Machine-learning estimates, not calculations

Calculations on silver replacing a hafnium atom paired with nitrogen substituting for oxygen in monoclinic HfO2 with ML-HSE06 yield a binding energy for E_F pinned at mid-gap of -0.6 eV.